Machine-learning estimates, not calculations

- BeO2H2(011) on CaHBr(001): estimated r²SCAN+rVV10 interface separation energy 0.24 J/m^2
- Pm-3m ScPt(110) on I-43d Cu15Si4(110): estimated r²SCAN+rVV10 interface separation energy 3.07 J/m^2